ML-r²SCAN+U+rVV10 gives CdV2MnBr8 in P2/m an effective hole mass of 7.4 m₀.

ML-r²SCAN+rVV10 gives SrCdO2H2Cl2 in P3m1 an effective hole mass of 3.5 m₀.

ML-r²SCAN gives NiLa4LiO8 in Cmmm an effective hole mass of 3.7 m₀.

ML-r²SCAN gives Al4Na14O13 in P2_1/c an effective hole mass of 21.2 m₀.

ML-r²SCAN+rVV10 gives ThGa2Br6 in Pnnm an effective hole mass of 1.47 m₀.

ML-r²SCAN+rVV10 gives Ag2ZnDy2Ba2Te6S in Ccce an effective hole mass of 0.48 m₀.

ML-r²SCAN+rVV10 predicts that SrBr2·6H2O in P321 has an effective hole mass of 2.55 m₀.

ML-r²SCAN predicts that Gd3AsO7 in Pnma has an effective hole mass of 2.63 m₀.